Values estimated by a neural network for known or invented materials (not calculations)

N at the O position in Cu₃ZrO₅ (space group P2₁/c, #14) was studied in ML-r2SCAN with HSE06 band edges (remark: further charges may be stable), where its transition level ε(0/-1) measured from the VBM equals 1.49 eV.
Within ML-r2SCAN with HSE06 band edges, N at the O position in stannic pyrophosphate (SnP₂O₇) (space group P2₁/c, #14) (remark: further charges may be stable) is found to have a transition level ε(0/-1) measured from the VBM of 2.98 eV.
C at the N position in L-Mg₂NF was studied in ML-DD-RSH-CAM (remark: further charges may be stable), where its transition level ε(0/-1) measured from the VBM equals 2.58 eV.
An Ag-on-Zr antisite in AgGaZrSe₃ (space group Cmcm, #63) was studied in ML-HSE06 hybrid DFT (remark: further charges may be stable), where its transition level ε(0/-1) measured from the VBM equals 0.00 eV.
N at the O position in Zn₂MoO₄(TeO₃) (space group P2₁, #4) was studied in ML-HSE06 hybrid DFT (remark: further charges may be stable), where its transition level ε(0/-1) measured from the VBM equals 1.67 eV.
Mg at the Y position in YZnAsO (space group P4/nmm, #129) was studied in ML-HSE06 hybrid DFT (remark: further charges may be stable), where its transition level ε(0/-1) measured from the VBM equals 0.00 eV.
A Cu vacancy in Cu₂HgSiO₄ (space group P-3m1, #164) was studied in ML-HSE06 hybrid DFT (remark: further charges may be stable), where its transition level ε(0/-1) measured from the VBM equals 0.12 eV.
Within ML-HSE06 hybrid DFT, N on Se's site in Cs3GaSe3 (space group P21/c) (remark: further charges may be stable) is found to have a transition level ε(0/-1) measured from the VBM of 1.65 eV.